Learned estimates of DFT results for real and hypothetical materials (not calculations):

| compound | theory | electron barrier [eV] |
|---|---|---|
| film of Cu(001) on TiO$_{2}$(101) (rutile type) | ML-r2SCAN+rVV10 with HSE06 band edges | 0.42 |
| film of Na(110) on fluorite-structured PbF$_{2}$(111) | ML-r2SCAN+rVV10 with HSE06 band edges | 1.06 |